Approximate values from a learned model for known or invented materials.

Task: estimate the ML-r²SCAN+rVV10 with HSE06 band edges result for P-4m2 AlGaAs2(100) [zincblende (110)] on P63/mmc MoSe2(0001).
Answer: conduction-band offset (AlGaAs2 minus MoSe2) 0.27 eV

Q: What does ML-r²SCAN+rVV10 with HSE06 band edges give for Pnma Sb2S3(101) on Pa-3 RuTe2(110), fit 2?
A: The conduction-band offset (Sb2S3 minus RuTe2) is 0.94 eV.

Task: estimate the ML-r²SCAN+rVV10 with HSE06 band edges result for Pbca ZnSb(010) on Ibam SiSe2(010).
Answer: conduction-band offset (ZnSb minus SiSe2) -0.10 eV

Task: estimate the ML-r²SCAN+rVV10 with HSE06 band edges result for P-6m2 GaSe(0001) on Pbam Pb3O4(110).
Answer: conduction-band offset (GaSe minus Pb3O4) 0.16 eV

Task: estimate the ML-r²SCAN+rVV10 with HSE06 band edges result for rhombohedral KLaO2(10-14) with a X1-La2SiO5(10-1) overlayer.
Answer: conduction-band offset (La2SiO5 minus KLaO2) 0.37 eV

Q: What does ML-r²SCAN+rVV10 with HSE06 band edges give for hexagonal ZnO(11-20) with an orthorhombic Sr2Si(100) overlayer?
A: The conduction-band offset (Sr2Si minus ZnO) is 0.74 eV.

Task: estimate the ML-r²SCAN+rVV10 with HSE06 band edges result for P2/c YTaO4(001) on I-42d AgGaTe2(101).
Answer: conduction-band offset (YTaO4 minus AgGaTe2) 0.92 eV

Q: What does ML-r²SCAN+rVV10 with HSE06 band edges give for trigonal ZrS2(0001) with a trigonal MgCl2(0001) overlayer?
A: The conduction-band offset (MgCl2 minus ZrS2) is 3.26 eV.

Q: What does ML-r²SCAN+rVV10 with HSE06 band edges give for cubic AlAs(110) with a trigonal GeO2(10-10) overlayer?
A: The conduction-band offset (GeO2 minus AlAs) is 0.36 eV.

Task: estimate the ML-r²SCAN+rVV10 with HSE06 band edges result for monoclinic In2Ge2O7(010) with a cubic Y2Ti2O7(110) overlayer.
Answer: conduction-band offset (Y2Ti2O7 minus In2Ge2O7) 0.89 eV

Q: What does ML-r²SCAN+rVV10 with HSE06 band edges give for rhombohedral KNdS2(10-14) with a tetragonal Ba4As2O(001) overlayer (remark: 4f levels left out)?
A: The conduction-band offset (Ba4As2O minus KNdS2) is -0.20 eV.

Task: estimate the ML-r²SCAN+rVV10 with HSE06 band edges result for hexagonal PbI2(0001) [4H polytype] with an ε-GaSe(0001) overlayer.
Answer: conduction-band offset (GaSe minus PbI2) 0.69 eV

Task: estimate the ML-r²SCAN+rVV10 with HSE06 band edges result for cubic CaO(100) with an orthorhombic BeSiN2(010) overlayer.
Answer: conduction-band offset (BeSiN2 minus CaO) 1.92 eV

Task: estimate the ML-r²SCAN+rVV10 with HSE06 band edges result for P21/c Pb2O3(100) on C2/m HgCdO2(100).
Answer: conduction-band offset (Pb2O3 minus HgCdO2) 0.09 eV

Q: What does ML-r²SCAN+rVV10 with HSE06 band edges give for tetragonal Ga2AsP(100) [zincblende (110)] with a cubic SrZrO3(110) overlayer?
A: The conduction-band offset (SrZrO3 minus Ga2AsP) is -0.19 eV.

Task: estimate the ML-r²SCAN+rVV10 with HSE06 band edges result for orthorhombic KCuO2(010) with a trigonal MgBe2N2(0001) overlayer.
Answer: conduction-band offset (MgBe2N2 minus KCuO2) 2.17 eV

Q: What does ML-r²SCAN+rVV10 with HSE06 band edges give for cubic C(100) with a tetragonal Na2HgO2(001) overlayer?
A: The conduction-band offset (Na2HgO2 minus C) is -1.39 eV.

Q: What does ML-r²SCAN+rVV10 with HSE06 band edges give for P-3m1 Ge2Sb2Te5(0001) on I41/amd ZrSiO4(100)?
A: The conduction-band offset (Ge2Sb2Te5 minus ZrSiO4) is -2.03 eV.

Q: What does ML-r²SCAN+rVV10 with HSE06 band edges give for trigonal SiO2(01-11) with a rhombohedral CaPtF6(01-12) overlayer?
A: The conduction-band offset (CaPtF6 minus SiO2) is -2.80 eV.

Task: estimate the ML-r²SCAN+rVV10 with HSE06 band edges result for monoclinic La2Si2O7(001) with a cubic BaO(100) overlayer.
Answer: conduction-band offset (BaO minus La2Si2O7) -1.91 eV

Q: What does ML-r²SCAN+rVV10 with HSE06 band edges give for cubic NaBr(110) with a half-Heusler LiAlSi(100) overlayer?
A: The conduction-band offset (LiAlSi minus NaBr) is -0.85 eV.

Q: What does ML-r²SCAN+rVV10 with HSE06 band edges give for P31c Si3N4(10-10) on Imma SiB3(010)?
A: The conduction-band offset (Si3N4 minus SiB3) is 2.89 eV.

Task: estimate the ML-r²SCAN+rVV10 with HSE06 band edges result for hexagonal CaIn2P2(0001) with a spinel Mg2GeO4(110) overlayer.
Answer: conduction-band offset (Mg2GeO4 minus CaIn2P2) 0.43 eV

Task: estimate the ML-r²SCAN+rVV10 with HSE06 band edges result for cubic ZrO2(110) with a rhombohedral MoS2(0001) overlayer.
Answer: conduction-band offset (MoS2 minus ZrO2) -2.84 eV

Q: What does ML-r²SCAN+rVV10 with HSE06 band edges give for Fm-3m NaBr(100) on C2/c LuNbO4(010)?
A: The conduction-band offset (NaBr minus LuNbO4) is 1.35 eV.

Task: estimate the ML-r²SCAN+rVV10 with HSE06 band edges result for orthorhombic GeAsSe(001) with a tetragonal SnO2(101) overlayer.
Answer: conduction-band offset (SnO2 minus GeAsSe) -1.24 eV

Task: estimate the ML-r²SCAN+rVV10 with HSE06 band edges result for Pa-3 SrN2O6(110) on P-3m1 MgBr2(0001).
Answer: conduction-band offset (SrN2O6 minus MgBr2) -1.05 eV

Q: What does ML-r²SCAN+rVV10 with HSE06 band edges give for orthorhombic InGaN2(100) [wurtzite (11-20)] with an orthorhombic FeP2(010) overlayer?
A: The conduction-band offset (FeP2 minus InGaN2) is 0.60 eV.

Q: What does ML-r²SCAN+rVV10 with HSE06 band edges give for F-43m HoNiSb(110) on R3m InGaZnO4(11-20) (remark: 4f levels left out)?
A: The conduction-band offset (HoNiSb minus InGaZnO4) is 0.33 eV.

Q: What does ML-r²SCAN+rVV10 with HSE06 band edges give for SiO2(100) (P42/mnm) with a double perovskite Ca3WO6(010) overlayer?
A: The conduction-band offset (Ca3WO6 minus SiO2) is -2.91 eV.

Q: What does ML-r²SCAN+rVV10 with HSE06 band edges give for Cc Cu2GeS3(010) on Fd-3m Mg2GeO4(110)?
A: The conduction-band offset (Cu2GeS3 minus Mg2GeO4) is -0.87 eV.

Q: What does ML-r²SCAN+rVV10 with HSE06 band edges give for orthorhombic AlGaN2(010) [wurtzite (10-10)] with a CsCl-type TlCl(110) overlayer, coincidence cell 3?
A: The conduction-band offset (TlCl minus AlGaN2) is -2.20 eV.